A fitted model's guesses for materials that may not exist (not calculations):

1. Ba4O6Pb [R-3c], (11-20) surface plane: ML-DFT-r2SCAN ionization energy 3.69 eV
2. In3OSc3Te11Zn3 [P-1], neutral Zn monovacancy, Zn-rich chemical potentials: ML-r2SCAN+rVV10 formation energy 2.05 eV
3. Pnnm InS(101) on C2/c GdNbO4(110): ML-r2SCAN+rVV10 (remark: this method failed a lab check) work of separation 1.01 J/m²
4. GeOs3 [P42/n]: ML-DFT-PBEsol estimated band gap 0.00 eV
5. Ti3Sb on Si(110): ML-r2SCAN with HSE06 band edges (remark: this method failed a lab check) electron barrier 0.30 eV
6. OSe3Zn4 [P-4m2], (114) surface plane: ML-r2SCAN+rVV10 ionization energy 6.03 eV
7. phosphorene monolayer in contact with Ru(11-20): ML-r2SCAN+rVV10 with HSE06 band edges (remark: this method failed a lab check) electron barrier 0.68 eV
8. Ca2Mg2Zn2Sb3As [P-1], (001) surface, from the bulk band edges: ML-r2SCAN+rVV10 ionization energy 4.04 eV
9. F6LiNi [R-3]: ML-r2SCAN+U hole mass 7.7 m_e
10. Sc3In/AlGaN2(0001) Schottky junction: ML-r2SCAN with HSE06 band edges (remark: this method failed a lab check) electron barrier 1.39 eV
11. HgKS3Sb [C2/c]: ML-r2SCAN+rVV10 electron effective mass 0.61 electron masses
12. largely disordered LuPt on amorphous Al2O3 with 7 O/nm² between them: ML-DFT-r2SCAN (remark: a learned potential made the glass; this method failed a lab check) effective work function 4.02 eV